ML estimates for possibly hypothetical materials (not calculations):

Calculations on Pt(100) [Fm-3m] on a Cu3TaS4(100) [P-43m] substrate with ML-r²SCAN+rVV10 (remark: this method failed a lab check) yield a work of separation of 1.6 J m-2. With ML-r²SCAN+U, we obtain for TiHg2NaF11 in #12 an E_f of -2.3 eV per atom.